Compound, Space group, Case, Method, Remark, Result
CoAl (110) in contact with Ta₂O₅ (110) (B-type pentoxide structure), -, -, ML-r2SCAN+rVV10, this method failed a lab check, work of separation 1.21 J/m²
I4₁md NbP (101) on top of Pnnm FeSe₂ (010), -, -, ML-r2SCAN+rVV10 with HSE06 band edges, this method failed a lab check, electron barrier 1.15 eV
triclinic MgZn₂BeTe₄, No. 2, -, ML-r2SCAN+rVV10, -, mean lattice thermal conductivity with one isotope of each element at 300 K by the Boltzmann equation in r2SCAN 10.1 W/(m K)
tetragonal Ba₃HMo₂O₉, No. 123, -, ML-DFT (r2SCAN), -, formation energy -2.57 eV/atom
Ta3F4, P63/m, -, ML-r2SCAN+rVV10, -, shear modulus 39.1 GPa
Cu (111) in contact with BaSO₄ (100) (baryte structure), -, -, ML-r2SCAN+rVV10 with HSE06 band edges, -, electron barrier 3.33 eV
I4/m Ba₂CaWO₆ (112) on top of Cmcm Sr₂Ta₂O₇ (010), -, -, ML-r2SCAN+rVV10 with HSE06 band edges, -, valence offset (film less substrate) 0.60 eV
orthorhombic La₂Al₂GeS₈, No. 36, -, ML-hybrid DFT (HSE06), -, electronic permittivity 5.56
hexagonal HfTi₃N₄, No. 194, (101̄0) face, an ML model of the study of adsorption in HSE06+D4 (starting from r2SCAN's structures), -, adsorption energy of NH3 by HSE06+D4 -1.33 eV
tetragonal Zn₄GaAl, No. 136, -, ML-DFT (r2SCAN), -, estimated band gap 0.00 eV
monoclinic SrNiSi₂O₆, No. 15, -, ML-hybrid DFT (HSE06), -, estimated band gap 5.75 eV
amorphous Si56Mg25Ge19 oxide, -, -, ML-DFT (r2SCAN), a learned potential made the glass, static dielectric constant 5.83
a-In-Sn-W-O (cation ratio In:Sn:W = 57:22:21), -, -, ML-r2SCAN+rVV10, a learned potential made the glass, formation energy -1.90 eV/atom
Sr4Ce4O11(O2), Pm, -, ML-DFT (r2SCAN), -, estimated band gap 2.35 eV
Fm-3m Pt(111) on R-3m BaTiF6(11-20), -, -, ML-r2SCAN+rVV10, this method failed a lab check, work of separation 0.36 J/m²
a-SiO₂/a-HfO₂ interface with Tm–U oxide interlayer (cation ratio 50:50), -, -, ML-DFT (r2SCAN), a learned potential made the glass; this method failed a lab check; the HfO2 is largely crystalline, threshold shift -0.113 V
NaTlPaCl6, P-31c, -, ML-hybrid DFT (HSE06), -, estimated band gap 3.44 eV
monoclinic ZrTa₆Sn₆, No. 6, -, ML-DFT (r2SCAN), -, shear modulus 68 GPa
amorphous As51Al49 oxide, -, -, ML-DFT (r2SCAN), a learned potential made the glass, formation energy -2.50 eV/atom
"Ti-B-Al metallic glass (24 at.% B and 22 at.% Al, balance Ti)", -, -, ML-DFT (r2SCAN), a learned potential made the glass, formation energy -0.31 eV/atom
Ag (111) in contact with MgCO₃ (101̄4) (calcite structure), -, -, ML-r2SCAN+rVV10 with HSE06 band edges, -, electron barrier 2.68 eV
monoclinic Ca₃HfZr₂N₆, No. 12, "(512) face, from the bulk band edges", ML-DFT (r2SCAN), -, ionization energy 3.43 eV
cubic TiMnIrGe, No. 216, -, ML-DFT (r2SCAN), -, hole mass 0.42 m_e
Ru deposited on diamond (111), -, -, ML-r2SCAN with HSE06 band edges, this method failed a lab check, electron barrier 4.38 eV